Estimates for ideal, clean interfaces

At the estimated r2SCAN+rVV10 level, hexagonal Zn(0001) with a tetragonal Sn(101) overlayer shows a separation work of 1 J m-2.